Crystal & Theory & Density [g cm⁻³] \\
\hline
amorphous (Al$_{0.4}$Sc$_{0.39}$Y$_{0.21}$)$_2$O$_3$ & an ML model of a learned potential & 3.86 \\
amorphous TeSe$_9$ & an ML model of a learned potential & 4.28 \\
amorphous Sb56La24Mg17Ti3 oxynitride with 23% N & an ML model of a learned potential & 5.18 \\
amorphous As41Y31Sr28 oxynitride with 5% N & an ML model of a learned potential & 4.48 \\
amorphous gallium-germanium-selenium-sulfur (7 at.% Ga, 20 at.% Ge, 9 at.% Se and 64 at.% S) & an ML model of a learned potential & 2.68 \\
amorphous Te34Sb17Ga8Se41 & an ML model of a learned potential & 5.32 \\
amorphous arsenic-antimony-sulfur (28 at.% As, 26 at.% Sb and 46 at.% S) & an ML model of a learned potential & 3.97 \\
amorphous germanium-antimony-selenium (20 at.% Ge, 9 at.% Sb and 71 at.% Se) & an ML model of a learned potential & 4.24 \\